These calculated values have been blurred a little, so none is exact.

The approximate HSE06 hybrid DFT value of the pairing energy for neutral pair from neutral constituents (positive if bound) for the Li_Ga–Be_i center in gallium mononitride (remark: Li_Ga–Be_i(0) can rearrange into a lower defect; Li_Ga–Be_i(0) is lower with its parts further apart; Li_Ga–Be_i can rearrange into a lower defect) is 8.15 eV.
In the approximate HSE06 hybrid DFT description of the Be_Al–Hf_Al center in aluminium nitride, the pairing energy for neutral pair from neutral constituents (positive if bound) is about 5.05 eV.
The predicted pairing energy for neutral pair from neutral constituents (positive if bound) for the O_P–H_i center in indium monophosphide (remark: O_P–H_i(0) has rearranged away from the named sites), using approximate HSE06 hybrid DFT, is about 1.8 eV.
What does approximate HSE06 hybrid DFT give for the pairing energy for neutral pair from neutral constituents (positive if bound) of C on O's site next to Ti on Hf's site in HfZrO4 (Pc, an ordered alloy)? about 1.1 eV.
Using approximate HSE06 hybrid DFT, we find that the pairing energy for neutral pair from neutral constituents (positive if bound) for Si on Hf's site next to a vacancy of Hf in HfO2 (Pca21) (remark: the host may rearrange around Si_Hf–v_Hf(0); v_Hf(0) can rearrange into a lower defect; the host may rearrange around v_Hf(0); v_Hf can rearrange into a lower defect) is about 1.25 eV.
With exchange and correlation described by approximate HSE06 hybrid DFT, the pairing energy for neutral pair from neutral constituents (positive if bound) for the B_Al–Hf_Al center in aluminium nitride is -0.1 eV.
The short answer is that the approximate HSE06 hybrid DFT pairing energy for neutral pair from neutral constituents (positive if bound) for the As_Ge–F_i center in germanium is 1.2 eV.
Within approximate HSE06 hybrid DFT, the pairing energy for neutral pair from neutral constituents (positive if bound) for F on S's site next to F on S's site in 2H-MoS2 (P63/mmc) comes to about 0.0 eV.
Q: What is the approximate HSE06 hybrid DFT pairing energy for neutral pair from neutral constituents (positive if bound) for C on S's site next to O on S's site in 2H-WS2 (P63/mmc) (remark: C_S–O_S(0) has its parts in two layers)? A: about 0.1 eV.
Evaluating the pairing energy for neutral pair from neutral constituents (positive if bound) for N on O's site next to interstitial H in HfSiO4 (I41/amd) with approximate HSE06 hybrid DFT gives 5.2 eV.
